Machine-learning estimates, not calculations

YMg (110)/NiSi (001) by surrogate r2SCAN+rVV10 -> W_sep 2.99 J/m2
Au (001)/RuB2 (110) stack by surrogate r2SCAN+rVV10 (remark: this method has passed no lab check, and failed one on pairs that react) -> W_sep 2.95 J/m2
NbIr (101)/YCu5 (11-21) by surrogate r2SCAN+rVV10 -> W_sep 3.53 J/m2
YCu5 (11-21)/ScB2 (10-11) by surrogate r2SCAN+rVV10 -> W_sep 3.02 J/m2